Estimates from a network trained on simulations for possibly hypothetical materials

compound & space group & functional & bulk modulus [GPa] \\
\hline
Zn$_{2}$Rh$_{3}$Sc & P$\bar{3}$m1 & ML-DFT (r2SCAN) & 178 \\
PrNaTe$_{2}$ & I4/mcm & ML-r2SCAN+rVV10 & 36.2 \\